Surrogate-model predictions

Compound, Method, Remark, Work of separation W_sep [J m⁻²]
AuZn(110)/SrGa4(112) stack, ML-r2SCAN+rVV10, -, 1.73
I-42m Cu2ZnGeS4(001) on Cmcm Ta3N5(110), ML-r2SCAN+rVV10, -, 0.93
vanadium dihydride (111)/hafnium monosilicide (001) stack, ML-r2SCAN+rVV10, -, 2.24
InGaAs2(100) [zincblende (110)]/tetraindium triselenide (010) stack, ML-r2SCAN+rVV10, -, 0.48
Pd7Se4(010)/LaRh(010) stack, ML-r2SCAN+rVV10, -, 2.62
zinc(0001)/lead tungstate (001) interface, ML-r2SCAN+rVV10, this method failed a lab check: a work of adhesion's change between two substrates, 0.45
Pm-3m PrMg(110) on P63/mmc K3P(0001), ML-r2SCAN+rVV10, this method failed a lab check: work of separation, 0.35
P-6m2 NbN(10-10) on P21/m ZrTe3(10-1), ML-r2SCAN+rVV10, -, 0.51
ruthenium diboride (100)/Cu3Al(021) stack, ML-r2SCAN+rVV10, -, 3.03
AgMg(110)/Ti-terminated Ti2AlN(0001) interface, ML-r2SCAN+rVV10, "this method has passed no lab check, and failed one on pairs that react", 3.29
VTc(111)/platinum(111) stack, ML-r2SCAN+rVV10, -, 5.24
platinum(001)/yttrium hexaboride (111) interface, ML-r2SCAN+rVV10, "this method has passed no lab check, and failed one on pairs that react", 3.63
germanium(100)/beryllium telluride (100) stack, ML-r2SCAN+rVV10, -, 1.04
Im-3m Fe(110) on I4/mmm Tb2O2Te(102), ML-r2SCAN+rVV10, this method failed a lab check: work of separation, 1.62
R-3m LiCoO2(10-14) on I4/mcm KN3(112), ML-r2SCAN+rVV10, -, 0.83
hexagonal cadmium sulfide (0001)B/aluminum arsenide (111)A stack, ML-r2SCAN+rVV10, -, 2